According to ML-r2SCAN, a-Zr–Co–Ni–Ta (65 at.% Zr, 16 at.% Co, 11 at.% Ni and 8 at.% Ta) (remark: a learned potential made the glass; the modulus is about 15% above a fully relaxed glass's) has a Young's modulus of 75 GPa.
According to ML-r²SCAN+rVV10, melt-quenched amorphous silicon zinc yttrium oxide (Zn/(Si+Zn+Y) = 0.36, Y/(Si+Zn+Y) = 0.2) (remark: a learned potential made the glass) has a Young's modulus of 85 GPa.
At the ML-r²SCAN+rVV10 level, amorphous Sb95Sn5 oxide (remark: a learned potential made the glass) shows a Young's modulus of 77 GPa.
According to ML-r2SCAN, amorphous Fe67B27Ti6 (remark: a learned potential made the glass; the modulus is about 15% above a fully relaxed glass's) has a Young's modulus of 190 GPa.
At the ML-r2SCAN level, a-Fe–Nb–Si (75 at.% Fe, 12 at.% Nb and 13 at.% Si) (remark: a learned potential made the glass; the modulus is about 15% above a fully relaxed glass's) shows a Young's modulus of 150 GPa.
At the ML-r²SCAN+rVV10 level, melt-quenched amorphous AlScZrON (28.9 at.% Al, 7.4 at.% Sc, 5 at.% Zr, 46.9 at.% O and 11.7 at.% N) (remark: a learned potential made the glass) shows a Young's modulus of 157 GPa.
According to ML-r²SCAN+rVV10, amorphous Sb76Mg24 oxide (remark: a learned potential made the glass) has a Young's modulus of 94 GPa.
At the ML-r²SCAN+rVV10 level, amorphous Si54B32Cu14 oxide (remark: a learned potential made the glass) shows a Young's modulus of 48.3 GPa.